Ca2ScCr2GaO8 [P21] by ML-r2SCAN → static εr 15
Cs2NaAl3Te2Se4 [P-1, triclinic] by ML-r2SCAN+rVV10 → static εr 8